Machine-learning estimates for real and hypothetical materials.

orthorhombic Sr3Ir2Zn3 (Cmcm) by ML-r²SCAN => plasma energy 2.7 eV